Every entry in this file is a machine-learned estimate of what the listed functional would return, not a calculated or measured result. Some random noise has been added.

If ML-predicted DFT-r2SCAN is used for the Al (111)/TaN (11-20) (ε-TaN structure) boundary decorated with 5.4e14 atoms/cm² of fluorine (remark: not checked against measurements), the resulting relaxed separation energy per unit area is 1.3 J m-2.
Based on ML-predicted r2SCAN+rVV10, the relaxed work of separation (cost per unit area of detaching the film, with the impurity on the more favourable face) for Nb (110) bonded to HfN (110) (rock salt type) with a sheet density of 9.8e14 sulfur atoms per cm² in between (remark: this method has passed no lab check, and failed one on pairs that react) is estimated at about 2.89 J m-2.
For a system consisting of the Pdᵢ–S_Ge center in diamond-cubic Ge (No. 227), the ML-predicted DFT-HSE06 complex binding energy for neutral defects (positive = bound) is 1.2 eV.
With ML-predicted DFT-HSE06, the pairing energy (> 0 is attractive) for neutral defects for Sb on Si's site next to Y on Si's site in zinc-blende SiGe (F-43m, an ordered alloy) is about 1.2 eV.
For the pairing energy (isolated defects minus complex) for neutral defects of a nearest-neighbor Sc_Si–F_Si pair in Si-I, ML-predicted DFT-HSE06 yields about 3.38 eV.
The ML-predicted DFT-r2SCAN value of the relaxed separation energy per unit area for Hf (0001) on CoSi (001) (FeSi type) with an amount of fluorine equivalent to 0.50 ML between them (remark: not checked against measurements) is 2.5 J m-2.
The ML-predicted DFT-HSE06 pairing energy (neutral defects, energy cost of separating the pair) for the Zr–S complex (Zr_i–S_O) in anatase (TiO2) is 0.23 eV.
If ML-predicted DFT-HSE06 is used for S at the O position adjacent to P at the O position in rutile SnO2, the resulting pairing energy (> 0 is attractive) for neutral pair from neutral constituents is 0.9 eV.
We report the ML-predicted DFT-HSE06 pair binding energy for neutral pair from neutral constituents (isolated defects minus complex) for the B-Nb pair (Bᵢ–Nbᵢ) in Si as 1.8 eV.
